{"formula": "C3 Cd2 O2 Pu3", "sg": "I4/mmm", "xc": "ML-r²SCAN", "estimated energy band gap [eV]": 0.0}
{"formula": "rhombohedral RbIO₃(11-20)/orthorhombic Ag₂BaSnS₄(001) heterointerface", "xc": "ML-r²SCAN+rVV10 with HSE06 band edges", "barrier height for holes going from RbIO₃ to Ag₂BaSnS₄ [eV]": -2.3}
{"formula": "stack of two Zr₅P₂Te₄ monolayers", "xc": "ML-r²SCAN+rVV10", "remark": "this method failed a lab check", "work of separation [J/m^2]": 0.38}
{"formula": "As3 Bi1 S6", "sg": "P2₁/m", "case": "(10-2)-oriented surface, from the bulk band edges", "xc": "ML-r²SCAN+rVV10", "ionisation energy [eV]": 5.5}
{"formula": "Mg2 Pd1 Pt1 Zr4", "sg": "I4/mmm", "xc": "ML-r²SCAN", "formation energy [eV/atom]": -0.5}
{"formula": "Ti16Sn3RuO40", "sg": "P1", "case": "N on O's site", "xc": "ML-HSE06", "remark": "further charges may be stable", "(0/-1) defect level above the top of the valence band [eV]": 1.1}
{"formula": "amorphous Al₂O₃-SiO₂-Sc₂O₃ (molar ratio 34.1:55.1:10.9)", "xc": "an ML model of a learned potential", "specific mass [g cm⁻³]": 2.7}
{"formula": "Al5 Ge1 O13 Rh1 Zr1", "sg": "P-1", "xc": "ML-r²SCAN", "incompressibility [GPa]": 226}